Estimated by a model fitted to DFT

| Formula | Space group | Case | Functional | Result |
|---|---|---|---|---|
| 4H-SiC | P63mc | scandium atom occupying a silicon site beside nitrogen replacing a silicon atom | ML-predicted HSE06 | binding energy (positive if they attract) (Fermi level at mid-gap) 1.09 eV |
| o-HfO2 | Pca21 | Te-on-O substitution next to one Sr atom in place of a host Hf atom | ML-estimated HSE06 | energy lowering upon pairing, Sr_Hf(-2) + Te_O(+2) → Sr_Hf–Te_O(0) 1.57 eV |